Values estimated by a neural network for materials that may not exist:

ML-r2SCAN+rVV10 predicts that IrAsS4 (P-1) has a vibrational free energy (298 K) of 5 meV/atom.
ML-DFT (r2SCAN) predicts that Fe3Cu (P6_3/mmc) has a vibrational free energy (298 K) of -6 meV/atom.
ML-r2SCAN+U gives Ca6Ho4Mn9W6O48 (C2/m) a vibrational free energy (298 K) of 46 meV/atom.
ML-r2SCAN+rVV10 predicts that NaBaP (P-62m) has a vibrational free energy (298 K) of -36 meV/atom.